Crystal, Space group, Method, Result
CaSi12Sb12Ir6Pd2, Pmm2, ML-r2SCAN, Drude plasma frequency 2.3 eV
Si2OS3, "R-3, rhombohedral", ML-r2SCAN, ε_inf 3.5